| Crystal | Space group | System | Functional | Remark | Result |
|---|---|---|---|---|---|
| Al$_2$O$_3$-ZrO$_2$-HfO$_2$-SiO$_2$ glass (28.6 mol% HfO$_2$, 24.2 mol% Al$_2$O$_3$ and 8.7 mol% SiO$_2$, balance ZrO$_2$) | - | - | ML-r2SCAN+rVV10 | a learned potential made the glass | E$_{form}$ -3.47 eV atom⁻¹ |
| orthorhombic Zr$_4$CuInN$_2$ | Pnma, orthorhombic | (101)-oriented surface | ML-RPBE | - | H adsorption energy (RPBE) -0.92 eV |
| Ti9Al9GaCu6Pd2 | P-62m | - | ML-r2SCAN | - | Drude plasma energy ħΩ_p 1.91 eV |
| monoclinic Ag$_2$ZnSiO$_2$S$_2$ | C2, monoclinic | substitutional Li on the Zn site (LiZn) | ML-r2SCAN with HSE06 band edges | further charges may be stable | ε(0/-) − E$_v$ 0.50 eV |